Task: estimate the ML-DFT-r2SCAN result for GaGd₄GeO (space group Cmcm).
Answer: estimated band-gap energy 0.00 eV